{"compound": "amorphous In0.35Sn0.2Se0.11S0.34", "method": "ML-r2SCAN+rVV10", "remark": "a learned potential made the glass", "mass per unit volume [g/cm^3]": 5.31}
{"compound": "amorphous Ta0.73Ni0.17Ti0.1", "method": "ML-r²SCAN", "remark": "a learned potential made the glass", "mass per unit volume [g/cm^3]": 14.46}
{"compound": "amorphous La0.33Ge0.57As0.1", "method": "ML-r2SCAN+rVV10", "remark": "a learned potential made the glass", "mass per unit volume [g/cm^3]": 6.13}
{"compound": "amorphous Ti58Hf23Zr19 oxide", "method": "ML-r2SCAN+rVV10", "remark": "a learned potential made the glass", "mass per unit volume [g/cm^3]": 5.62}
{"compound": "amorphous In0.52Ga0.27Zn0.21O1.4", "method": "ML-r2SCAN+rVV10", "remark": "a learned potential made the glass", "mass per unit volume [g/cm^3]": 6.24}
{"compound": "amorphous Fe0.44W0.26B0.3", "method": "ML-r²SCAN", "remark": "a learned potential made the glass", "mass per unit volume [g/cm^3]": 11.42}
{"compound": "amorphous La59Ta41 oxide", "method": "ML-r2SCAN+rVV10", "remark": "a learned potential made the glass", "mass per unit volume [g/cm^3]": 7.11}
{"compound": "amorphous Sn0.91Ga0.09O1.955", "method": "ML-r2SCAN+rVV10", "remark": "a learned potential made the glass", "mass per unit volume [g/cm^3]": 6.49}
{"compound": "amorphous Fe0.39Mo0.07B0.54", "method": "ML-r²SCAN", "remark": "a learned potential made the glass", "mass per unit volume [g/cm^3]": 6.73}
{"compound": "amorphous Ti52Cu32Ir12Co4", "method": "ML-r²SCAN", "remark": "a learned potential made the glass", "mass per unit volume [g/cm^3]": 7.97}
{"compound": "amorphous La47Al36Si17 oxynitride with 50% N", "method": "ML-r2SCAN+rVV10", "remark": "a learned potential made the glass", "mass per unit volume [g/cm^3]": 4.97}
{"compound": "amorphous Co0.34Cr0.29Si0.15B0.22", "method": "ML-r²SCAN", "remark": "a learned potential made the glass", "mass per unit volume [g/cm^3]": 6.78}
{"compound": "amorphous As21Mg9Se46Te24", "method": "ML-r2SCAN+rVV10", "remark": "a learned potential made the glass", "mass per unit volume [g/cm^3]": 4.73}
{"compound": "amorphous As0.17Te0.24Se0.59", "method": "ML-r2SCAN+rVV10", "remark": "a learned potential made the glass", "mass per unit volume [g/cm^3]": 4.76}
{"compound": "amorphous Si0.37Zr0.3Hf0.2Ti0.13O2", "method": "ML-r2SCAN+rVV10", "remark": "a learned potential made the glass", "mass per unit volume [g/cm^3]": 4.78}
{"compound": "a-S-Nb-Ge-Te (31 at.% Nb, 21 at.% Ge and 5 at.% Te, balance S)", "method": "ML-r2SCAN+rVV10", "remark": "a learned potential made the glass", "mass per unit volume [g/cm^3]": 4.89}
{"compound": "amorphous Si0.96Na0.04O1.94", "method": "ML-r2SCAN+rVV10", "remark": "a learned potential made the glass", "mass per unit volume [g/cm^3]": 2.23}
{"compound": "amorphous Si0.73P0.16Zn0.11O1.97", "method": "ML-r2SCAN+rVV10", "remark": "a learned potential made the glass", "mass per unit volume [g/cm^3]": 2.44}
{"compound": "amorphous Sn52Ga31Zn17 oxide", "method": "ML-r2SCAN+rVV10", "remark": "a learned potential made the glass", "mass per unit volume [g/cm^3]": 6.14}
{"compound": "amorphous Sr0.41Hf0.29Ta0.16Nb0.14O1.74", "method": "ML-r2SCAN+rVV10", "remark": "a learned potential made the glass", "mass per unit volume [g/cm^3]": 6.37}
{"compound": "amorphous Hf0.61Mg0.39O1.61", "method": "ML-r2SCAN+rVV10", "remark": "a learned potential made the glass", "mass per unit volume [g/cm^3]": 7.67}
{"compound": "amorphous Ge0.28Te0.46Se0.26", "method": "ML-r2SCAN+rVV10", "remark": "a learned potential made the glass", "mass per unit volume [g/cm^3]": 4.98}
{"compound": "amorphous Si74Y11B10Mg5 oxynitride with 20% N", "method": "ML-r2SCAN+rVV10", "remark": "a learned potential made the glass", "mass per unit volume [g/cm^3]": 2.78}
{"compound": "amorphous Ba0.85La0.15O1.075", "method": "ML-r2SCAN+rVV10", "remark": "a learned potential made the glass", "mass per unit volume [g/cm^3]": 5.54}
{"compound": "amorphous Mo77Ni23 oxide", "method": "ML-r2SCAN+rVV10", "remark": "a learned potential made the glass", "mass per unit volume [g/cm^3]": 4.78}
{"compound": "amorphous Ti66Nb22Hf12 oxide", "method": "ML-r2SCAN+rVV10", "remark": "a learned potential made the glass", "mass per unit volume [g/cm^3]": 4.80}
{"compound": "amorphous silicon boron calcium oxide (B/(Si+B+Ca) = 0.26, Ca/(Si+B+Ca) = 0.23)", "method": "ML-r2SCAN+rVV10", "remark": "a learned potential made the glass", "mass per unit volume [g/cm^3]": 2.44}
{"compound": "amorphous Si4Te90Se6", "method": "ML-r2SCAN+rVV10", "remark": "a learned potential made the glass", "mass per unit volume [g/cm^3]": 5.53}
{"compound": "amorphous Ti0.66Lu0.34O1.83", "method": "ML-r2SCAN+rVV10", "remark": "a learned potential made the glass", "mass per unit volume [g/cm^3]": 5.89}
{"compound": "amorphous Mg77P23 oxide", "method": "ML-r2SCAN+rVV10", "remark": "a learned potential made the glass", "mass per unit volume [g/cm^3]": 2.98}
{"compound": "amorphous P0.83Si0.17O2.415", "method": "ML-r2SCAN+rVV10", "remark": "a learned potential made the glass", "mass per unit volume [g/cm^3]": 2.51}
{"compound": "amorphous Ge0.21P0.07Te0.72", "method": "ML-r2SCAN+rVV10", "remark": "a learned potential made the glass", "mass per unit volume [g/cm^3]": 5.31}